Estimates, from a fitted model

Columns: ML-estimated highest optical phonon frequency [cm^-1]; ML-estimated shear modulus G [GPa]; ML-estimated bulk modulus [GPa]; ML-estimated Debye temperature [K]
Mg2 O10 Se2 Si1 Sn1 972, 39.8, 66, 428
Ge1 Pd3 V1 256, 53, 172, 272
Ge2 S5 Sb2 355, 18.1, 30.5, 233
PrGaH6 1793, 32.2, 43.9, 398
Co3AlC2 755, 98, 217, 551
As1 B1 Bi1 O8 P1 1238, 44.4, 79, 407
Ge1 N3 1416, 55, 61, 511
Cs2 N2 Pd1 1118, 10.7, 25.0, 149
Mg1 O6 Si2 Sr1 1084, 67, 104, 592
MgRuO3 654, 73, 179, 541
Fe2 O2 Se1 (P-3m1, no. 164) 600, 34.6, 84, 330
Rh7 Sc6 Sn16 252, 49.3, 104, 270
Mn1 Pr1 Se3 231, 30.2, 63, 235
ZrCl0.95F0.05O0.43 576, 33.3, 57, 296
Cr2.8W0.2RhC0.74 (Pm-3m) 586, 103, 224, 445
Mn(PO2)2 1100, 26.9, 52, 394